formula & symmetry & case & theory & remark & result \\
\hline
monolayer h-BN supported on HfSiS & - & - & ML-r2SCAN+rVV10 with HSE06 band edges & this method failed a lab check & φ_Bn 3.63 eV \\
FeCoP4 & P2/m & - & ML-DFT-r2SCAN & - & bare plasma frequency ω_pl 2.16 eV \\
Ba5(PO4)3F & P63/m & - & ML-DFT-r2SCAN & - & electronic contribution to the dielectric constant 2.83 \\
Tm2HfMg17In2 & P-6m2 & - & ML-DFT-r2SCAN & - & G 25.8 GPa \\
Ca2PF & Pnma & F vacancy diffusion, ion charge: -1, path: the easiest & ML-r2SCAN on a learned potential's paths & - & activation barrier for hopping 1.33 eV \\
Al0.75In0.25As/Al0.5In0.5Sb heterojunction (substrate: GaSb(001)) & - & - & ML-HSE06 with spin–orbit coupling & this method failed a lab check & valence band step from In0.5Al0.5Sb to In0.25Al0.75As -0.70 eV \\
MgCo7Pd16 & P-43m & - & ML-DFT-r2SCAN & - & formation energy from the elements -0.05 eV/atom \\
Ba13Sr4InGa3 & Pmn21 & - & ML-DFT-r2SCAN & - & G 7.4 GPa \\
Cmc21 Ca3Ti2O7 (110)/P63/mmc WS2 (0001) heterointerface & - & - & ML-r2SCAN+rVV10 with HSE06 band edges & - & valence band step from WS2 to Ca3Ti2O7 -1.54 eV \\
IrTe2/GaN (000-1) Schottky contact & - & - & ML-r2SCAN with HSE06 band edges & this method failed a lab check & φ_Bn 2.31 eV \\
Ti2Al2ZnCo3Pt8 & R3m & - & ML-r2SCAN, from the Fermi surface & - & average plasma frequency ω_p 3.10 eV \\
MgGeO2 & P21 & - & ML-r2SCAN+U+rVV10 & - & m_h 1.39 m₀ \\